Task: estimate the ML-r2SCAN result for Hf12Mg3Zr3N16 [#156].
Answer: mean linear thermal expansion at 300 K 7.0 ppm/K

Task: estimate the ML-HSE06 + spin-orbit coupling result for the interface of InAs with Al0.875Ga0.125As0.3125Sb0.6875, coherently strained to (001)-oriented In0.875Al0.125As (remark: this method failed a lab check).
Answer: electron barrier from the first layer into the second 1.22 eV

Task: estimate the ML-r2SCAN+rVV10 result for single-layer SnSe2 contacted by VS2.
Answer: unrelaxed work of separation 0.26 J/m²

Q: What does ML-r2SCAN give for Mg2ScAlO5 [R3m]?
A: The predicted band gap is 4.42 eV.

Q: What does ML-r2SCAN give for the ScRh6P4(10-10) surface [#174]?
A: The surface energy is 1.53 J/m².

Task: estimate the ML-r2SCAN+rVV10 result for InSbTe glass (atomic ratio In:Sb:Te = 10:16:74) (remark: a learned potential made the glass).
Answer: Young's modulus 21.4 GPa

Q: What does ML-r2SCAN give for a neutral vacancy on the Hf sublattice in Hf5Ge3 [#193] (Hf-rich growth conditions)?
A: The formation energy is 1.99 eV.

Q: What does ML-HSE06 give for BrBa3Sr6Gd3CuTe12 [#1]?
A: The predicted band gap is 0.22 eV.

Q: What does ML-r2SCAN give for the Nb3Mg(100) surface [#223]?
A: The adsorption energy of C by r2SCAN is 0.69 eV.

Q: What does ML-r2SCAN give for glassy FeSiP (atomic ratio Fe:Si:P = 68:16:16) (remark: a learned potential made the glass)?
A: The density is 6.72 g/cm³.

Q: What does ML-r2SCAN give for the amorphous SiO2/HfO2 interface modified by an oxide layer of 50 at.% Bi and 50 at.% In on a cation basis (remark: a learned potential made the glass; this method failed a lab check; the HfO2 is largely crystalline)?
A: The threshold shift is -0.465 V.

Q: What does ML-r2SCAN give for Cd2ZnS3 [#44]?
A: The mean lattice thermal conductivity with one isotope of each element at 300 K by the Boltzmann equation in r2SCAN is 10.8 W/(m K).